Values estimated by a neural network for materials that may not exist (not calculations):

When MgAg₄Sn in Cmmm is calculated with ML-r2SCAN meta-GGA, the free-carrier plasma frequency is 6.86 eV.
When AgZnInSe3 in C2221 is calculated with ML-r2SCAN meta-GGA, the enthalpy of formation is -0.63 eV atom⁻¹.
We ran ML-r2SCAN with HSE06's shift on amorphous Mg oxynitride with 64% N (remark: a learned potential made the glass; this method failed a lab check) and found that its estimated Tauc gap is 2.42 eV.
We ran ML-HSE06+SOC on a HgZnSe (18.75% Hg)/InP heterostructure on a (001) InP substrate (remark: this method failed a lab check) and found that its conduction band offset ΔEc (positive if lower in Hg₀.₁₈₇₅Zn₀.₈₁₂₅Se) is 0.05 eV.
We ran ML-r2SCAN meta-GGA on Sn₃N₄ in Fd3̄m and found that its ion-clamped dielectric constant (r²SCAN) is 7.30.
We ran ML-r2SCAN+rVV10 on amorphous Nb73Co15Mg12 oxide (remark: a learned potential made the glass) and found that its Young's modulus is 76 GPa.
We ran ML-r2SCAN meta-GGA on Ag₂Ti₆O₁₃ in C2/m and found that its incompressibility is 135 GPa.
We ran ML-r2SCAN meta-GGA on Ba₃NbAl₂Pt₉ in P4̄m2 and found that its free-carrier plasma frequency is 2.76 eV.